compound & symmetry & theory & remark & result \\
\hline
K$_{3}$PO$_{4}$ (tripotassium phosphate) & I$\bar{4}$2m & ML-HSE06 & - & estimated band gap 5.59 eV \\
two-layer ZrSeTe & - & ML-r2SCAN+rVV10 & this method failed a lab check & work of separation 0.300 J/m² \\